- trigonal La2O2S(01-11) on a monoclinic La2Si2O7(001) substrate: ML-r2SCAN+rVV10 (remark: this method failed a lab check) work of separation W_sep 0.98 J m⁻²
- Fd-3m MgCu2(111) on R-3c GaF3(10-11), fit 2: ML-r2SCAN+rVV10 (remark: this method failed a lab check) work of separation W_sep 2.43 J m⁻²
- hexagonal TaSi2(0001) on a tetragonal CuInS2(110) substrate: ML-r2SCAN+rVV10 (remark: this method failed a lab check) work of separation W_sep 1.57 J m⁻²
- tetragonal TaP(103) on a rhombohedral LaCuO2(01-12) substrate: ML-r2SCAN+rVV10 (remark: this method failed a lab check) work of separation W_sep 1.20 J m⁻²
- fcc Th(100) on a hexagonal SrPd5(11-21) substrate: ML-r2SCAN+rVV10 (remark: this method failed a lab check) work of separation W_sep 4.03 J m⁻²
- cubic KBr(100) on a hexagonal Ti(10-11) substrate: ML-r2SCAN+rVV10 (remark: this method failed a lab check) work of separation W_sep 0.85 J m⁻²
- TaN(10-10) (P-6m2) on a triclinic Nb2Se9(001) substrate: ML-r2SCAN+rVV10 (remark: this method failed a lab check) work of separation W_sep 0.49 J m⁻²
- orthorhombic SrNbO3(010) on a tetragonal ZrSiS(001) substrate: ML-r2SCAN+rVV10 (remark: this method failed a lab check) work of separation W_sep 1.28 J m⁻²
- cubic LaNi2(100) on a cubic SnF3(100) substrate: ML-r2SCAN+rVV10 (remark: this method failed a lab check) work of separation W_sep 2.77 J m⁻²
- cubic SrTe(100) on a tetragonal BaHI(001) substrate: ML-r2SCAN+rVV10 (remark: this method failed a lab check) work of separation W_sep 0.32 J m⁻²
- tetragonal Bi2OS2(001) on an orthorhombic ThS2(100) substrate: ML-r2SCAN+rVV10 (remark: this method failed a lab check) work of separation W_sep 0.45 J m⁻²
- cubic NiMnSb(111) on a spinel ZnRh2O4(110) substrate: ML-r2SCAN+rVV10 (remark: this method failed a lab check) work of separation W_sep 3.18 J m⁻²